Machine-learning estimates, not calculations

Crystal & Functional & Remark & Work of separation [J/m²] \\
\hline
I-43d Y2C3(110) on I4/mcm KInTe2(110) & ML-r2SCAN+rVV10 & this method failed a lab check: work of separation & 1.79 \\
face-centered cubic Rh(111) on top of orthorhombic HfTe$_{5}$(010) & ML-r2SCAN+rVV10 & - & 1.37 \\
face-centered cubic Au(111) on top of cubic TiW(110) [bcc (110)] & ML-r2SCAN+rVV10 & - & 4 \\
Rh(001) on Ta$_{3}$N$_{5}$(011) & ML-r2SCAN+rVV10 & this method failed its lab check & 2.57 \\
tetragonal W$_{2}$B(101) on top of cubic MgPd(100) & ML-r2SCAN+rVV10 & - & 3.85 \\
orthorhombic Mo$_{2}$C(010) on top of CrSi2-type TaGe$_{2}$(10$\bar{1}$1) & ML-r2SCAN+rVV10 & - & 3.75 \\
Au(001) on Ni$_{2}$B(101) & ML-r2SCAN+rVV10 & this method has passed no lab check, and failed one on pairs that react & 3.03 \\
hexagonal Tm(10$\bar{1}$0) on top of orthorhombic Na$_{2}$PtO$_{2}$(011) & ML-r2SCAN+rVV10 & this method failed a lab check: work of separation & 1.33 \\
hexagonal Zr$_{5}$Al$_{3}$C(10$\bar{1}$0) on top of rhombohedral Al$_{2}$O$_{3}$(01$\bar{1}$2) & ML-r2SCAN+rVV10 & this method failed a lab check: work of separation & 1.47 \\
C2/m Ta2Te3(20-1) on Fm-3m HfO2(110) & ML-r2SCAN+rVV10 & this method failed a lab check: work of separation & 0.4 \\
cubic TaC(100) on top of hexagonal AuSn(0001) & ML-r2SCAN+rVV10 & - & 1.64 \\
F-43m NiMnSb(100) on Pnma Nd2S3(101) & ML-r2SCAN+rVV10 & this method failed a lab check: work of separation & 1.5 \\
α-GaF$_{3}$(01$\bar{1}$2) on top of tetragonal Ba$_{2}$OTe(001) & ML-r2SCAN+rVV10 & - & 0.52 \\
trigonal HfTe$_{2}$(0001) on top of B1 KI(100) & ML-r2SCAN+rVV10 & this method failed a lab check: work of separation & 0.22 \\
Fm-3m Ir2P(111) on P6/mmm MgB2(10-10) & ML-r2SCAN+rVV10 & - & 4.13 \\
P6/mmm TiB2(10-12) on I4/mmm Pt2Si(112) & ML-r2SCAN+rVV10 & - & 3.59 \\
cubic V$_{3}$Si(110) on top of trigonal Er$_{2}$O$_{2}$Se(0001) & ML-r2SCAN+rVV10 & this method failed a lab check: work of separation & 2.47 \\
cubic SrTl(100) on top of cubic MgPd(110) & ML-r2SCAN+rVV10 & - & 1.73 \\
trigonal Ta$_{2}$C(01$\bar{1}$1) on top of tetragonal AlInP$_{2}$(112) [zincblende (110)] & ML-r2SCAN+rVV10 & this method failed a lab check: work of separation & 2.29 \\
monoclinic Nb$_{6}$C$_{5}$(11$\bar{1}$) on top of fcc Cu(110) & ML-r2SCAN+rVV10 & - & 3.38 \\
tetragonal YPO$_{4}$(110) on top of layered hexagonal MgMoN$_{2}$(0001) & ML-r2SCAN+rVV10 & - & 0.99 \\
cubic Fe$_{4}$N(100) on top of tetragonal Ti$_{5}$Te$_{4}$(110) & ML-r2SCAN+rVV10 & - & 2.11 \\
I41md NbP(101) on I4/mmm Tb2O2Te(103) & ML-r2SCAN+rVV10 & this method failed a lab check: work of separation & 1.34 \\
face-centered cubic Ag(110) on top of tetragonal PtS(101) & ML-r2SCAN+rVV10 & this method failed a lab check: work of separation & 1.49 \\
body-centered cubic Li(100) on top of Co2Si-type Ni$_{2}$Ge(001) & ML-r2SCAN+rVV10 & - & 2.47 \\
trigonal IrGe$_{4}$(0001) on top of orthorhombic TlF(001) & ML-r2SCAN+rVV10 & this method failed a lab check: work of separation & 0.65 \\
Fm-3m NaH(100) on Fd-3m Lu2Ti2O7(100) & ML-r2SCAN+rVV10 & - & 0.92 \\
Fm-3m Co(111) on P63mc Ru7B3(0001) & ML-r2SCAN+rVV10 & - & 4.68 \\
orthorhombic SnWO$_{4}$(010) on top of orthorhombic Ge$_{2}$ON$_{2}$(100) & ML-r2SCAN+rVV10 & - & 1.51 \\
P6/mmm CoSn(20-21) on Fddd TiGe2(111) & ML-r2SCAN+rVV10 & - & 2.69 \\
Pu2C3-type Y$_{2}$C$_{3}$(100) on top of tetragonal BaTiO$_{3}$(100) & ML-r2SCAN+rVV10 & this method failed a lab check: work of separation & 2.44 \\
orthorhombic Mo$_{2}$C(010) on top of Chevrel-phase Mo$_{3}$Te$_{4}$(01$\bar{1}$2) & ML-r2SCAN+rVV10 & - & 1.86 \\